Approximate values from a learned model for materials that may not exist (not simulated directly).

Compound & Symmetry & System & Theory & Remark & Midgap formation energy [eV] \\
\hline
NaGeAs & P6_3mc, No. 186 & C on the As site (CAs), in the growth environment that most promotes this defect & ML-r2SCAN with HSE06 band edges & further charges may be stable & 2.3 \\